monoclinic Be3Te2H14C6S4 (Pc)
functional: ML-r²SCAN+rVV10
lattice contribution to the thermal conductivity at 300 K (directional average, single isotope per element, r2SCAN + BTE): 2.24 W/(m K)

monoclinic Y2GaScO6 (P21/c), temperature: 300
functional: ML-r²SCAN
lattice contribution to the thermal conductivity at 300 K (directional average, single isotope per element, r2SCAN + BTE): 5.4 W/(m K)

orthorhombic BaGeOTe (Pnma), calculated at 300 K
functional: ML-r²SCAN+rVV10
lattice thermal conductivity without isotope scattering: 1.55 W/(m K)

Ca3CeTh2P6 (C2/m)
functional: ML-r²SCAN+rVV10
lattice contribution to the thermal conductivity at 300 K (directional average, single isotope per element, r2SCAN + BTE): 7.8 W/(m K)

monoclinic AcY3MgNi3O10 (Cc), calculated at 300 K
functional: ML-r²SCAN+U
lattice thermal conductivity without isotope scattering: 2.72 W/(m K)

orthorhombic Ag2CdSiTe2Se2 (Fmm2), temperature: 300
functional: ML-r²SCAN
lattice contribution to the thermal conductivity at 300 K (directional average, single isotope per element, r2SCAN + BTE): 0.57 W/(m K)

triclinic Mo5Nb3O12 (P1)
functional: ML-r²SCAN
lattice contribution to the thermal conductivity at 300 K (directional average, single isotope per element, r2SCAN + BTE): 12.2 W/(m K)

NiLaO(PO4) (C2/c), at 300 K
functional: ML-r²SCAN+U
lattice thermal conductivity without isotope scattering: 2.50 W/(m K)

monoclinic CoVBr6 (C2/m), calculated at 300 K
functional: ML-r²SCAN+U+rVV10
lattice thermal conductivity without isotope scattering: 1.69 W/(m K)

CuB24N24 (P-31m), temperature: 300
functional: ML-r²SCAN
lattice contribution to the thermal conductivity at 300 K (directional average, single isotope per element, r2SCAN + BTE): 78 W/(m K)

K3Li3P2 (R-3m), temperature: 300
functional: ML-r²SCAN+rVV10
lattice contribution to the thermal conductivity at 300 K (directional average, single isotope per element, r2SCAN + BTE): 1.55 W/(m K)

cubic Sr6PtO8 (Fm-3m), calculated at 300 K
functional: ML-r²SCAN
lattice thermal conductivity without isotope scattering: 5.6 W/(m K)

Y2TeS2 (Immm)
functional: ML-r²SCAN+rVV10
lattice contribution to the thermal conductivity at 300 K (directional average, single isotope per element, r2SCAN + BTE): 5.0 W/(m K)

monoclinic SrP3 (C2/m), calculated at 300 K
functional: ML-r²SCAN
lattice thermal conductivity without isotope scattering: 2.76 W/(m K)

trigonal ZnAl2P2S (P3m1)
functional: ML-r²SCAN
lattice contribution to the thermal conductivity at 300 K (directional average, single isotope per element, r2SCAN + BTE): 23.6 W/(m K)

tetragonal CeThO4 (I41/amd), calculated at 300 K
functional: ML-r²SCAN
lattice thermal conductivity without isotope scattering: 9.3 W/(m K)

rhombohedral RbGdS2 (R-3m), calculated at 300 K
functional: ML-r²SCAN+rVV10
lattice thermal conductivity without isotope scattering: 4.4 W/(m K)

BaHf6O13 (P-1), at 300 K
functional: ML-r²SCAN
lattice thermal conductivity without isotope scattering: 4.3 W/(m K)

hexagonal AgCoS2 (P63/mmc), calculated at 300 K
functional: ML-r²SCAN
lattice thermal conductivity without isotope scattering: 24.6 W/(m K)

cubic RbAt (Pm-3m), calculated at 300 K
functional: ML-r²SCAN+rVV10
lattice thermal conductivity without isotope scattering: 0.83 W/(m K)

monoclinic Ba6Te5O (C2/m), calculated at 300 K
functional: ML-r²SCAN+rVV10
lattice thermal conductivity without isotope scattering: 1.66 W/(m K)

La3PrSn4O14 (R-3m), temperature: 300
functional: ML-r²SCAN
lattice contribution to the thermal conductivity at 300 K (directional average, single isotope per element, r2SCAN + BTE): 4.5 W/(m K)

orthorhombic Al3AsP2 (Cmc21)
functional: ML-r²SCAN
lattice contribution to the thermal conductivity at 300 K (directional average, single isotope per element, r2SCAN + BTE): 47 W/(m K)

tetragonal ThNBr (P4/nmm), calculated at 300 K
functional: ML-r²SCAN+rVV10
lattice thermal conductivity without isotope scattering: 9.2 W/(m K)